Estimated by a model fitted to DFT

estimated r2SCAN+rVV10 run on LaCd(111) (Pm-3m) on top of SrIn2O4(100) (Pnma) (remark: this method failed a lab check: work of separation) finished: work of separation = 3.14 J/m²
estimated r2SCAN+rVV10 run on Fm-3m PtIn2(110) on Cmmm Ta5B6(010) finished: work of separation = 3.01 J/m²
estimated r2SCAN+rVV10 run on Pm-3m ThTe(110) on P63/mmc Nb2AlC(10-10) finished: work of separation = 1.88 J/m²
estimated r2SCAN+rVV10 run on Pm-3m TmMg(110) on Im-3m Li(110) finished: work of separation = 1.47 J/m²
estimated r2SCAN+rVV10 run on Cu2SnTe3(010) (Imm2) on top of Ba2PbO4(112) (I4/mmm) (remark: this method failed a lab check: work of separation) finished: work of separation = 0.72 J/m²
estimated r2SCAN+rVV10 run on P63/mmc Co(0001) on R-3 CrBr3(0001) (remark: this method failed a lab check: work of separation) finished: work of separation = 0.36 J/m²
estimated r2SCAN+rVV10 run on Ni3P(100) (I-4) on top of Mo(100) (Im-3m) finished: work of separation = 5.14 J/m²
estimated r2SCAN+rVV10 run on R32 Ni3S2(10-11) on Pm-3m BaMoO3(100) finished: work of separation = 1.67 J/m²
estimated r2SCAN+rVV10 run on BN(110) (F-43m) on top of K2O(110) (Fm-3m) finished: work of separation = 0.72 J/m²
estimated r2SCAN+rVV10 run on Sc2C(0001) (P-3m1) on top of FeCo(110) (Pm-3m) finished: work of separation = 3.62 J/m²
estimated r2SCAN+rVV10 run on GaSb(100) (F-43m) on top of ZnTe(100) (F-43m) finished: work of separation = 1.55 J/m²
estimated r2SCAN+rVV10 run on AuZn(110) (Pm-3m) on top of TiRe(100) (Pm-3m) finished: work of separation = 3.57 J/m²
estimated r2SCAN+rVV10 run on Th(111) (Fm-3m) on top of NiSi(111) (Pnma) finished: work of separation = 3.67 J/m²
estimated r2SCAN+rVV10 run on Pt(100) (Fm-3m) on top of NiSi(011) (Pnma) finished: work of separation = 4.52 J/m²
estimated r2SCAN+rVV10 run on TaIr3(110) (Pm-3m) on top of Pd3Sn(111) (Pm-3m) finished: work of separation = 3.7 J/m²
estimated r2SCAN+rVV10 run on SrTl(100) (Pm-3m) on top of NbAs(001) (I4_1md) finished: work of separation = 2.68 J/m²
estimated r2SCAN+rVV10 run on TiGe2(010) (Fddd) on top of GeTe(100) (Fm-3m) (remark: this method failed a lab check: work of separation) finished: work of separation = 0.96 J/m²
estimated r2SCAN+rVV10 run on VB2(10-12) (P6/mmm) on top of YB4(100) (P4/mbm) finished: work of separation = 2.69 J/m²
estimated r2SCAN+rVV10 run on I4/mcm Mo5Si3(100) on Fm-3m TbTe(100) finished: work of separation = 2.09 J/m²
estimated r2SCAN+rVV10 run on ThS2(011) (Pnma) on top of Si2CN4(100) (Aea2) finished: work of separation = 0.98 J/m²
estimated r2SCAN+rVV10 run on Ta2N(10-10) (P-31m) on top of Nb3Si(100) (P4_2/n) finished: work of separation = 5.13 J/m²
estimated r2SCAN+rVV10 run on GeSe(001) (Pnma) on top of NaHF2(11-20) (R-3m) finished: work of separation = 0.24 J/m²
estimated r2SCAN+rVV10 run on ZrO2(210) (polar orthorhombic hafnia structure)–Li(110) interface (remark: this method failed a lab check: a work of adhesion's change between two substrates) finished: work of separation = 1.5 J/m²
estimated r2SCAN+rVV10 run on SiS2(010) (Ibam) on top of Si(110) (Fd-3m) finished: work of separation = 0.21 J/m²
estimated r2SCAN+rVV10 run on Pt(100) (Fm-3m) on top of SrMg2Sb2(10-11) (P-3m1) (remark: this method failed a lab check: work of separation) finished: work of separation = 2.54 J/m²
estimated r2SCAN+rVV10 run on Fd-3m YNi2(100) on Cmcm TiSi2(010) finished: work of separation = 4.19 J/m²
estimated r2SCAN+rVV10 run on Ba2In2O5(100) (Ima2) on top of LiRhO2(10-14) (R-3m) finished: work of separation = 1.86 J/m²
estimated r2SCAN+rVV10 run on P63/mmc Nb2GaC(0001) on I-42d CaGeN2(001) (remark: this method failed a lab check: work of separation) finished: work of separation = 3.34 J/m²
estimated r2SCAN+rVV10 run on MgAu(111) (Pm-3m) on top of PbTi3O7(001) (P2_1/m) (remark: this method failed a lab check: work of separation) finished: work of separation = 1.46 J/m²
estimated r2SCAN+rVV10 run on Co(110) (Fm-3m) on top of TlF3(101) (Pnma) (remark: this method failed a lab check: work of separation) finished: work of separation = 2.75 J/m²
estimated r2SCAN+rVV10 run on CoSn2(110) (I4/mcm) on top of MgMoN2(10-10) (P6_3/mmc) (remark: this method failed a lab check: work of separation) finished: work of separation = 1.5 J/m²
estimated r2SCAN+rVV10 run on LaPb3(110) (Pm-3m) on top of Nb5Si3(110) (I4/mcm) finished: work of separation = 2.49 J/m²